At the ML-DFT-r2SCAN level, Li3FeAl4 (space group Im-3m) shows a modulus of elasticity in tension of 115 GPa.

At the ML-DFT-r2SCAN level, tetragonal Cr1 Pd1 Pt2 (space group P4/mmm) shows a modulus of elasticity in tension of 220 GPa.

According to ML-r2SCAN+rVV10, orthorhombic Fr2 Li1 Sb1 (space group Cmcm) has a modulus of elasticity in tension of 16.6 GPa.

According to ML-DFT-r2SCAN, orthorhombic Ag1 Au1 Se1 (space group Fddd) has a modulus of elasticity in tension of 24.0 GPa.

At the ML-r2SCAN+U level, BaYMgNbO6 (space group P1) shows a modulus of elasticity in tension of 192 GPa.

At the ML-DFT-r2SCAN level, monoclinic Ac1 In1 O3 (space group P2₁/m) shows a modulus of elasticity in tension of 100 GPa.

At the ML-DFT-r2SCAN level, orthorhombic In1 Ir1 Y1 (space group Pnma) shows a modulus of elasticity in tension of 92 GPa.

At the ML-DFT-r2SCAN level, monoclinic Ca2 P4 V1 Zr1 (space group P2/m) shows a modulus of elasticity in tension of 138 GPa.

At the ML-DFT-r2SCAN level, rhombohedral Sn1 Ta1 Ti5 V7 (space group R3m) shows a modulus of elasticity in tension of 116 GPa.

According to ML-DFT-r2SCAN, orthorhombic Ga1 S5 Sc1 Sr2 (space group Cmc2₁) has a modulus of elasticity in tension of 74 GPa.

At the ML-r2SCAN+rVV10 level, tetragonal ordered MgSe₀.₇₅S₀.₂₅ (space group P-4m2) shows a modulus of elasticity in tension of 48.5 GPa.

According to ML-r2SCAN+rVV10, orthorhombic Al1 Li1 P2 S12 Sc4 (space group Fdd2) has a modulus of elasticity in tension of 59 GPa.